compound  space group  system  functional  percent of heat-carrying phonon scattering due to four-phonon processes
magnesium beryllium aluminum telluride (Mg₆Be₂Al₂Te₁₁)  #215  at 300 K  ML-r2SCAN+rVV10  11.6
B₂Si₂O₇  #12  at 300 K  ML-r²SCAN  8.7